{"compound": "Pt(111) on SnO2(100) (rutile structure)", "method": "ML-r2SCAN+rVV10 with HSE06 band edges", "Schottky barrier Φn [eV]": 0.27}
{"compound": "RhCr electrode on a-SiO2", "method": "ML-r2SCAN", "remark": "a learned potential made the glass; this method failed a lab check", "effective gate work function φm,eff [eV]": 4.36}